A fitted model's guesses for materials that may not exist.

## RhSc3B2 (Pnma)
ML-r2SCAN meta-GGA results
enthalpy of formation: -0.63 eV atom⁻¹